Predictions of a model fitted to DFT (not first-principles results):

Sb(0001) contact to PtTe$_2$ monolayer; ML-r2SCAN+rVV10; unrelaxed interfacial cleavage energy 0.3 J/m²
Cd(0001) contact to GeS monolayer; ML-r2SCAN+rVV10; unrelaxed interfacial cleavage energy 0.5 J/m²
TiC(100) contact to α-In$_2$Se$_3$ monolayer (tetrahedral In down); ML-r2SCAN+rVV10; unrelaxed interfacial cleavage energy 0.3 J/m²
TaN(110) contact to InSe monolayer; ML-r2SCAN+rVV10; unrelaxed interfacial cleavage energy 4.0 J/m²
TiTe$_2$ contact to SnS monolayer; ML-r2SCAN+rVV10; unrelaxed interfacial cleavage energy 0.3 J/m²
Ti$_2$CCl$_2$ contact to WSSe monolayer (S side down); ML-r2SCAN+rVV10; unrelaxed interfacial cleavage energy 0.3 J/m²
Pt(111) contact to PdSe$_2$ monolayer; ML-r2SCAN+rVV10; unrelaxed interfacial cleavage energy 1.8 J/m²
monolayer GaTe on PtTe2; ML-r2SCAN+rVV10; unrelaxed interfacial cleavage energy 0.2 J/m²
Ca$_2$N contact to PbI$_2$ monolayer; ML-r2SCAN+rVV10; unrelaxed interfacial cleavage energy 2.6 J/m²
Rh(111) contact to PtTe$_2$ monolayer; ML-r2SCAN+rVV10; unrelaxed interfacial cleavage energy 2.0 J/m²
RuO$_2$(110) contact to MoSe$_2$ monolayer; ML-r2SCAN+rVV10; unrelaxed interfacial cleavage energy 0.4 J/m²
Ir(111) contact to WSSe monolayer (Se side down); ML-r2SCAN+rVV10; unrelaxed interfacial cleavage energy 1.0 J/m²
Pd(100) contact to SnO monolayer; ML-r2SCAN+rVV10; unrelaxed interfacial cleavage energy 2.5 J/m²
NiSi$_2$(110) contact to Sb$_2$Te$_3$ monolayer; ML-r2SCAN+rVV10; unrelaxed interfacial cleavage energy 0.6 J/m²
Cu$_3$Au(111) contact to Sb$_2$Te$_3$ monolayer; ML-r2SCAN+rVV10; unrelaxed interfacial cleavage energy 1.0 J/m²
Mo(111) contact to WSSe monolayer (Se side down); ML-r2SCAN+rVV10; unrelaxed interfacial cleavage energy 1.2 J/m²